Output of a DFT surrogate for materials that may not exist (not calculations).

According to ML-r2SCAN+U, CaCrGe2O6 [P21/c] has a conduction-band effective mass of 0.5 mₑ.

According to ML-r2SCAN+D3, glassy Si29As6Te13S52 (at.%) (remark: a learned potential made the glass) has a form. energy of -0.5 eV atom⁻¹.

According to ML-r2SCAN with HSE06 band edges, the Nb3Au2/AlGaN2(10-10) contact (remark: this method failed a lab check) has a Schottky barrier height for electrons of 1.6 eV.

According to ML-DFT (r2SCAN), the (001) surface of K2Sn3O7 [Pnma] has an ionization energy of 5.3 eV.